To the reader: each result here is what a machine-learned model estimates the named functional would give, not a calculation or measurement. Some random noise has been added.

As for the Mn_i defect trapped by a vacancy decorated with one As on adjacent substitutional sites in diamond-cubic Ge (Fd-3m), the incremental binding energy (separate cluster and interstitial minus the combined complex, all neutral) with ML-predicted DFT-HSE06 comes out at about 3.49 eV.
For a nickel–iron defect pair (Ni_{Si}–Fe_{Ge}) in zinc-blende SiGe (F-43m, no. 216, long-range-ordered alloy), ML-predicted DFT-HSE06 gives the Eb (neutral defects, energy released on pairing) as about 0.46 eV.
Next is Au on Ge's site next to Mg on Ge's site in diamond-cubic Ge (Fd-3m), where ML-predicted DFT-HSE06 puts the E_bind for neutral defects (energy cost of separating the pair) at 1.6 eV.
At the ML-predicted DFT-HSE06 level, the trapping energy (energy released when the neutral cluster binds one more neutral interstitial) for Si containing Al at an interstitial site attached to a cluster of two C substituted next to a vacancy is about 6.17 eV.
The binding energy (positive if they attract) (between neutral defects) that ML-predicted DFT-HSE06 assigns to Au on Ge's site next to interstitial Hf in diamond-cubic Ge (Fd-3m) is about 2.2 eV.
Modelling the magnesium-nickel pair (Mg_Si–Ni_i) in zinc-blende SiGe (F-43m, #216, long-range-ordered alloy) with ML-predicted DFT-HSE06, one finds that the binding energy of the complex (positive = bound) for neutral defects is 1.34 eV.
The ML-predicted DFT-HSE06 result for the E_bind (neutral defects, positive if bound) of Ga_Si-Cl_i in diamond cubic Si is 1.0 eV.
Within ML-predicted DFT-HSE06, the total complex binding energy (summed formation energies of the neutral constituents minus that of the neutral cluster) for a monovacancy with two N and two Se substituted in its first shell in diamond cubic Si (Fd-3m) comes to about 10.5 eV.
The table lists the ML-predicted DFT-HSE06 interstitial trapping energy (energy before capture minus energy after, neutral charge states throughout) for one Ag atom in an interstitial position held at the dopant-decorated vacancy In4V in diamond-cubic germanium as 1.7 eV.
The ML-predicted DFT-HSE06 functional places the binding energy (positive if they attract) (between neutral defects) for a Pt–Cr defect pair (Pt$_\text{Si}$–Cr$_\text{i}$) in zinc-blende SiGe (long-range-ordered alloy) at about 1.6 eV.
Applied to a defect pair of a strontium-for-silicon substitution and an iron-for-silicon substitution in zinc blende SiGe (chemically ordered alloy), ML-predicted DFT-HSE06 gives the E_b (neutral pair from neutral constituents, positive = bound) as 0.77 eV.
